Calculated results with some random noise added

We ran approximate r2SCAN on vacancy-mediated S diffusion on the N sublattice in GaN (doubly positive) (remark: The guest and the vacancy have formal charges of one sign, so they may repel, and be kept together only by the definition) and found that its barrier to migration along the (0 0 1) plane is 4.12 eV.

We ran approximate r2SCAN on He interstitial migration in zircon-type HfSiO4 (net charge 0) and found that its migration barrier along [0 0 1] is 0.26 eV.